Approximate values from a learned model:

Br1 Cl3 Cu1 In1 (space group No. 1) / ML-r2SCAN+rVV10 / hole density of states mass: 9.6 m_e
BaZnGeS4 (space group Ama2) / ML-r2SCAN+rVV10 / hole density of states mass: 2.07 m_e
Ag1 Ba1 H1 S5 Se1 (space group No. 61) / ML-r²SCAN / hole density of states mass: 2.97 m_e
Ag8 H8 N8 O7 (space group No. 2) / ML-r2SCAN+rVV10 / hole density of states mass: 3.61 m_e
Be5 Cs2 H20 K5 Rb3 (space group No. 1) / ML-r²SCAN / hole density of states mass: 6.3 m_e
C₂₈H₂₈CoF₂O₁₂ (space group No. 2) / ML-r2SCAN+rVV10 / hole density of states mass: 12.5 m_e
Br3 F8 I3 Te2 V6 (space group No. 1) / ML-r2SCAN+U+rVV10 / hole density of states mass: 4.6 m_e
B1 Li3 N7 P3 (space group No. 139) / ML-r²SCAN / hole density of states mass: 3.54 m_e
K2ZnSnTe4 (space group I-42m) / ML-r2SCAN+rVV10 / hole density of states mass: 1.70 m_e
CsGe4O3N2H4I (space group P-1) / ML-r²SCAN / hole density of states mass: 5.5 m_e
Ge6 Ni2 O24 V3 W1 (space group No. 1) / ML-r2SCAN+U / hole density of states mass: 9.1 m_e
LiTlBr4 (space group I-4) / ML-r2SCAN+rVV10 / hole density of states mass: 5.1 m_e
F3 Li1 O1 Se1 (space group No. 2) / ML-r²SCAN / hole density of states mass: 10.8 m_e
Ag1 Ca1 Co1 F6 (space group No. 163) / ML-r²SCAN / hole density of states mass: 11.8 m_e
C₁₂H₁₇ClN₂OS (space group No. 2) / ML-r2SCAN+rVV10 / hole density of states mass: 9.8 m_e
Ni38 O39 (space group No. 2) / ML-r2SCAN+U / hole density of states mass: 4.7 m_e